Estimates for ideal, clean interfaces

## film of tetragonal AlInP<sub>2</sub>(100) [zincblende (110)] on orthorhombic LaFeO<sub>3</sub>(100)
ML-predicted r²SCAN+rVV10 results
ideal work of separation: 2.04 J/m²

## film of cubic Fe(110) on perovskite LaLuO<sub>3</sub>(100)
ML-predicted r²SCAN+rVV10 results
remark: this method failed a lab check: work of separation
ideal work of separation: 1.74 J/m²

## film of bcc Na(111) on orthorhombic RuP<sub>2</sub>(001)
ML-predicted r²SCAN+rVV10 results
remark: this method failed a lab check: work of separation
ideal work of separation: 1.6 J/m²

## film of hexagonal TaS<sub>2</sub>(0001) on rhombohedral CuGaO<sub>2</sub>(11-20)
ML-predicted r²SCAN+rVV10 results
remark: this method failed a lab check: work of separation
ideal work of separation: 0.66 J/m²

## film of orthorhombic LaRh(001) on L12 VRh<sub>3</sub>(100)
ML-predicted r²SCAN+rVV10 results
ideal work of separation: 3.33 J/m²

## Pm-3m HoMg(110) on Pm-3m Cu3Au(111)
ML-predicted r²SCAN+rVV10 results
ideal work of separation: 2.84 J/m²

## film of body-centered tetragonal In(001) on cubic TaC(100)
ML-predicted r²SCAN+rVV10 results
ideal work of separation: 1.13 J/m²

## film of orthorhombic Co<sub>2</sub>Si(001) on wurtz-stannite Cu<sub>2</sub>ZnSiS<sub>4</sub>(010)
ML-predicted r²SCAN+rVV10 results
remark: this method failed a lab check: work of separation
ideal work of separation: 1.23 J/m²

## film of fcc Ac(110) on orthorhombic YGe<sub>3</sub>(010)
ML-predicted r²SCAN+rVV10 results
ideal work of separation: 2.77 J/m²

## R3m MoS2(0001) on Fm-3m NaF(100)
ML-predicted r²SCAN+rVV10 results
ideal work of separation: 0.26 J/m²

## I4/mmm MoSi2(001) on R32 Ni3S2(01-12)
ML-predicted r²SCAN+rVV10 results
ideal work of separation: 3.21 J/m²

## film of cubic DyH<sub>2</sub>(110) on 4H SiC(10-10)
ML-predicted r²SCAN+rVV10 results
remark: this method failed a lab check: work of separation
ideal work of separation: 2.32 J/m²